Surrogate-model predictions

formula & functional & remark & work of separation [J m⁻²] \\
\hline
PrMg(110) (Pm$\bar{3}$m)/Fe(110) (Im$\bar{3}$m) & surrogate r²SCAN+rVV10 & - & 3.03 \\
Ba$_2$TiO$_4$(001) (P2$_1$/c)/Sm$_2$O$_2$Se(01$\bar{1}$1) (P$\bar{3}$m1) & surrogate r²SCAN+rVV10 & - & 0.79 \\
ScB$_2$(10$\bar{1}$1) (P6/mmm)/SrSn(001) (Cmcm) & surrogate r²SCAN+rVV10 & - & 1.35 \\
MgPd(110) (Pm$\bar{3}$m)/ErSb(100) (Fm$\bar{3}$m) & surrogate r²SCAN+rVV10 & - & 1.57 \\
PtTe$_2$(0001) (P$\bar{3}$m1)/NiS(02$\bar{2}$1) (R3m) & surrogate r²SCAN+rVV10 & - & 0.7 \\
Nb$_2$O$_5$(100) (B-type pentoxide type)/Be(0001) interface & surrogate r²SCAN+rVV10 & this method failed a lab check: a work of adhesion's change between two substrates & 1.23 \\
Ta$_5$Si$_3$(110) (I4/mcm)/GaAsO$_4$(01$\bar{1}$2) (P3$_1$21) & surrogate r²SCAN+rVV10 & this method failed a lab check: work of separation & 3.23 \\
CuPd(110) on NiGe(011) (MnP structure) & surrogate r²SCAN+rVV10 & this method has passed no lab check, and failed one on pairs that react & 3.06 \\